Machine-learning estimates for real and hypothetical materials

crystal	space group	functional	absorptive part ε_2 of the interband dielectric function averaged from 800 to 2500 nm
Y₆As₃TeS₂	C2/m	ML-r²SCAN	5